Approximate values from a learned model for known or invented materials

| Crystal | Space group | System | Functional | Result |
|---|---|---|---|---|
| monoclinic FO6PaSe2 | C2/c | - | ML-r2SCAN meta-GGA | Debye temperature of the mean phonon frequency 647 K |
| Tb2MgZn2 | P4/mbm | - | ML-r2SCAN meta-GGA | elastic constant (C66) 39 GPa |
| CaNp3Fe5Bi4O19 | P-4n2 | - | ML-PBEsol+U | refractive index 2.7 |
| triclinic B2GaLi3O6 | P-1 | at T = 300 K | ML-r2SCAN+rVV10 | lattice thermal conductivity in 100 nm grains 3.7 W/(m K) |
| tetragonal AgS4SiV | P4122 | - | ML-r2SCAN+rVV10 | lead of parallel spins over the best other order -13 meV per magnetic atom |
| orthorhombic HfS5Sr2Zn | Cmc21 | - | ML-r2SCAN meta-GGA | largest longitudinal d 8 pC/N |
| orthorhombic AgBaIn2Si | Fmm2 | - | ML-r2SCAN meta-GGA | Poisson ratio 0.27 |
| tetragonal Cd2CuSc | I4/mmm | - | ML-r2SCAN meta-GGA | daylight through a 10 nm film 34 % |
| rhombohedral Bi2GeNiO6 | R3 | - | ML-r2SCAN+U | electron mass (along c) 0.9 m_e |
| tetragonal In3MnSr2Zn4 | P-4m2 | - | ML-r2SCAN meta-GGA | sunlight absorbed by an opaque piece 39 % |
| tetragonal EuIn6O19PTi3 | I41/amd | - | ML-HSE06 hybrid DFT | reflectance below the gap 0.12 |
| tetragonal Ca2HfO4 | P42/ncm | - | ML-r2SCAN meta-GGA | elastic constant (C33) 232 GPa |